Within ML-r2SCAN, TiPd3O8 in R-3m (at 300 K) is found to have a percentage of κ_lat carried by phonon coherences of 1.
Within ML-r2SCAN+rVV10, Rb4H2BrCl in P2/m is found to have a DOS effective mass md* of the conduction band of 0.6 mₑ.